## film of Ni3Sb on AlGaN2(000-1)
ML-r2SCAN results
interfacial energy: 1.89 J/m^2